Estimated by a model fitted to DFT

When RuAl(100) on SrCl2(111) is calculated with ML-estimated r²SCAN+rVV10 (remark: this method failed a lab check: work of separation), the interfacial work of separation is 0.97 J m-2.
When Pnma SrCO3(001) on R-3m RbHoSe2(10-14) is calculated with ML-estimated r²SCAN+rVV10, the interfacial work of separation is 0.51 J m-2.
When Cs2O(0001) on ScTaO4(010) is calculated with ML-estimated r²SCAN+rVV10, the interfacial work of separation is 0.4 J m-2.
We ran ML-estimated r²SCAN+rVV10 on AcH2(110) on W5Si3(110) and found that its interfacial work of separation is 1.68 J m-2.
When NbP(101) on ZnTe(110) is calculated with ML-estimated r²SCAN+rVV10 (remark: this method failed a lab check: work of separation), the interfacial work of separation is 1.42 J m-2.
When ZnF2(100) on SiC2N4(100) is calculated with ML-estimated r²SCAN+rVV10, the interfacial work of separation is 1.28 J m-2.
We ran ML-estimated r²SCAN+rVV10 on AgCoO2(10-10) on AgAlS2(101) and found that its interfacial work of separation is 1.15 J m-2.
When P6/mmm TaB2(10-12) on Pm-3m NdZn(110) is calculated with ML-estimated r²SCAN+rVV10, the interfacial work of separation is 3.19 J m-2.